Estimates, from a fitted model

Table. ML-estimated band gap [electron-volts].
Mn(RuO3)2 = 0.39
CrPSe4 = 0.99
zirconium titanium sulfide (Zr0.23Ti0.77S3) = 1.16
hexagonal GaP0.98As0.02 (P6_3mc) = 2.22
Li2Si2Cd3S8 = 3.48
monoclinic PtP2S1.5O4.5 (C2) = 2.67
Ho1.95Er0.05S3 = 2.58
Rb3In3Ge7O20 = 4.27